Crystal & Symmetry & Theory & Remark & Result \\
\hline
amorphous La$_{0.74}$Zr$_{0.26}$O$_{x}$ & - & ML-r2SCAN+rVV10 & a learned potential made the glass & E$_{form}$ -3.71 eV atom⁻¹ \\
amorphous Ge-Y-O-N (cation ratio Ge:Y = 97:3, N/(N+O) = 0.65) & - & ML-r²SCAN & a learned potential made the glass & dielectric constant κ (static) 10.8 \\
Y2Co2Zn3 & C2/m & ML-r²SCAN & - & intraband plasma frequency 2.80 eV \\
GaN covered by Tm$_{0.6}$Hf$_{0.4}$O$_{1.7}$ & - & ML-r2SCAN with hybrid band edges & a learned potential made the glass; this method failed a lab check; 4f levels left out & CBO (Tm$_{0.6}$Hf$_{0.4}$O$_{1.7}$ relative to GaN) 1.67 eV \\